Surrogate-model predictions for known or invented materials (not simulated directly):

Formula; Theory; Remark; Schottky barrier to the conduction band [eV]
As(0001) [R-3m]/TiPtGe(110) [F-43m] interface; ML-r²SCAN+rVV10 with HSE06 band edges; this method failed a lab check; 0.84
HoTl(110) [Pm-3m]/NbFeSb(110) [F-43m] interface; ML-r²SCAN+rVV10 with HSE06 band edges; "this method failed a lab check; 4f levels left out"; 0.51